an ML model of a learned potential predicts that a-Ga29.7Sc10.2Al4.4O34N21.7 has a specific mass of 4.20 g/cm^3.
an ML model of a learned potential gives amorphous gallium-silicon-arsenic-tellurium (8 at.% Ga, 12 at.% Si, 32 at.% As and 48 at.% Te) a specific mass of 4.86 g/cm^3.